Estimated by a model fitted to DFT

Formula, Symmetry, Case, Functional, Remark, Result
monoclinic HfO2, P21/c, Li on Hf's site next to Ta on Hf's site, surrogate HSE06, shallow levels aren't counted, (0/+) defect level above the top of the valence band 0.93 eV
corundum (Al2O3), -, indium–sulfur defect pair (In_Al–S_O), ML-predicted HSE06, shallow levels aren't counted, (2-/0) defect level above the top of the valence band 7.47 eV
diamond cubic Si, Fd-3m, Ag on Si's site next to interstitial Na, ML-predicted HSE06, -, pair binding energy (positive means attraction) for Ag_Si× + Na_i• ⇌ (Ag_Si–Na_i)• 0.37 eV
cubic Y2O3, -, defect pair of a silver atom occupying an yttrium lattice site and vanadium at an interstitial site, ML-predicted HSE06, -, pair binding energy (positive means attraction) for E_F at the CBM 0.33 eV
4H-SiC, #186, iodine–tellurium defect pair (I_C–Te_C), ML-estimated HSE06, -, pair binding energy (positive means attraction) for I_C• + Te_C•• ⇌ (I_C–Te_C)••• -0.78 eV
cuprite Cu2O, -, yttrium–vacancy defect pair (Y_Cu–V_Cu), ML-estimated HSE06, -, pair binding energy (positive means attraction) for neutral pair from neutral constituents 2.24 eV
CuAu-I ordered In0.5Ga0.5As, -, "hafnium–phosphorus defect pair (Hf_In–P_In), ordered alloy", estimated HSE06, shallow levels aren't counted, (+/2+) defect level below the bottom of the conduction band 0.4 eV
HfZrO4, Pc, "La on Hf's site next to Sc on Zr's site, an ordered alloy", estimated HSE06, -, pair binding energy (positive means attraction) for La_Hf• + Sc_Zr× ⇌ (La_Hf–Sc_Zr)• 1.02 eV
wurtzite GaN, #186, vacancy–nitrogen defect pair (V_Ga–N_i), ML-predicted HSE06, -, pair binding energy (positive means attraction) for V_Ga′′ + N_i• ⇌ (V_Ga–N_i)′ 3.82 eV
rhombohedral perovskite LaAlO3, -, rhenium–manganese defect pair (Re_Al–Mn_i), ML-estimated HSE06, -, pair binding energy (positive means attraction) for E_F at the VBM -2.78 eV
α-SnO, P4/nmm, B on Sn's site next to P on Sn's site, ML-predicted HSE06, -, pair binding energy (positive means attraction) for B_Sn× + P_Sn• ⇌ (B_Sn–P_Sn)• 0.48 eV
ZrO2, P21/c, "Si migration by the interstitial mechanism, monoclinic, charge -2", ML-r2SCAN, -, migration barrier 1.96 eV